Surrogate-model predictions for possibly hypothetical materials (not calculations)

With ML-DFT (r2SCAN), we obtain for hexagonal Al2Ce6Ru [P-62m, hexagonal] a reflectivity (550 nm) of 57.9 %. With ML-DFT (r2SCAN), we obtain for orthorhombic AgNi2P [Pnma, orthorhombic] a reflectivity (550 nm) of 49.0 %. With ML-DFT (r2SCAN), we obtain for orthorhombic Ag3Ba3V4 [Pmma, orthorhombic] a reflectivity (550 nm) of 48.7 %. With ML-DFT (r2SCAN), we obtain for monoclinic Au6Ge2Sr [C2/m, monoclinic] a reflectivity (550 nm) of 59.9 %. With ML-DFT (r2SCAN), we obtain for monoclinic As2Au3Pd4 [C2/m, monoclinic] a reflectivity (550 nm) of 55.2 %. Calculations on rhombohedral Co9ScZr2 [R-3m, rhombohedral] with ML-DFT (r2SCAN) yield a reflectivity (550 nm) of 58.4 %. Calculations on cubic BaSn4Sr [F-43m, cubic] with ML-DFT (r2SCAN) yield a reflectivity (550 nm) of 64.7 %. With ML-DFT (r2SCAN), we obtain for trigonal AuBi6Zr10 [P-31m, trigonal] a reflectivity (550 nm) of 47.8 %. Calculations on monoclinic AlAu4P3Y2 [C2, monoclinic] with ML-DFT (r2SCAN) yield a reflectivity (550 nm) of 46.7 %. Calculations on tetragonal CaMgZn [P4/nmm, tetragonal] with ML-DFT (r2SCAN) yield a reflectivity (550 nm) of 76.2 %. With ML-DFT (r2SCAN), we obtain for hexagonal In3Ir2La3Ni [P-62m, hexagonal] a reflectivity (550 nm) of 53.3 %. Calculations on hexagonal CaPd3Pt2 [P6/mmm, hexagonal] with ML-DFT (r2SCAN) yield a reflectivity (550 nm) of 63.8 %. With ML-DFT (r2SCAN), we obtain for Zr4Ti4VMo15Rh2 [I4/mmm] a reflectivity (550 nm) of 60.7 %. Calculations on orthorhombic Be2SnY2 [Cmmm, orthorhombic] with ML-DFT (r2SCAN) yield a reflectivity (550 nm) of 44.6 %. With ML-DFT (r2SCAN), we obtain for orthorhombic GaMg2Pt5 [Pbam, orthorhombic] a reflectivity (550 nm) of 66.8 %. Calculations on monoclinic Cu5PtY6 [Cm, monoclinic] with ML-DFT (r2SCAN) yield a reflectivity (550 nm) of 53.8 %. Calculations on tetragonal Ag3Ba2GaIn4 [P-4m2, tetragonal] with ML-DFT (r2SCAN) yield a reflectivity (550 nm) of 59.5 %. Calculations on orthorhombic AgHf6Sb2 [Pmn21, orthorhombic] with ML-DFT (r2SCAN) yield a reflectivity (550 nm) of 49.9 %. With ML-DFT (r2SCAN), we obtain for trigonal Mn22Ni3Sb9Sc9Sn22 [P-3m1, trigonal] a reflectivity (550 nm) of 50.5 %. Calculations on tetragonal Cu4Ir3NiSr2 [P-4m2, tetragonal] with ML-DFT (r2SCAN) yield a reflectivity (550 nm) of 55.6 %. Calculations on tetragonal Al4Pt3RhY2 [P-4m2, tetragonal] with ML-DFT (r2SCAN) yield a reflectivity (550 nm) of 55.1 %. Calculations on tetragonal BaGa6Zn [P4/mmm, tetragonal] with ML-DFT (r2SCAN) yield a reflectivity (550 nm) of 59.3 %. Calculations on orthorhombic B2La2Rh18Si9 [Cmmm, orthorhombic] with ML-DFT (r2SCAN) yield a reflectivity (550 nm) of 52.5 %. Calculations on hexagonal BGe2Zr6 [P-62m, hexagonal] with ML-DFT (r2SCAN) yield a reflectivity (550 nm) of 53.2 %.